Compound	Space group	System	Functional	E_vac − E_VBM [eV]
CZTS(010) slab	Pc, no. 7	from the bulk band edges	ML-r2SCAN	5.2
zinc selenide(21-30) slab	P63mc, no. 186	from the bulk band edges	ML-r2SCAN+rVV10	6.0
WCr2O6(110) slab	P42/mnm, no. 136	from the bulk band edges	ML-r2SCAN+U	7.2
PdOF2	P21/c	(100) surface, from the bulk band edges	ML-r2SCAN	7.8
CaPtV2O8(10-11) slab	P-3m1, no. 164	from the bulk band edges	ML-r2SCAN	7.4
CaBiO2Br(131) slab	Cmcm, no. 63	from the bulk band edges	ML-r2SCAN	5.8
La2CoMnO6	R-3	(10-14) surface, from the bulk band edges	ML-r2SCAN+U	5.7
La2Ti2SiO9	C2/m	(11-2) surface, from the bulk band edges	ML-HSE06	7.5
SbTe2(010) slab	C2/m, no. 12	from the bulk band edges	ML-HSE06	4.9
NaCaIrH6	F-43m	(110) surface, from the bulk band edges	ML-HSE06	7.0
C2N2O(010) slab	C2/m, no. 12	from the bulk band edges	ML-HSE06	8.4
Cs6Na3AlSb4(001) slab	Pnna, no. 52	from the bulk band edges	ML-r2SCAN+rVV10	2.0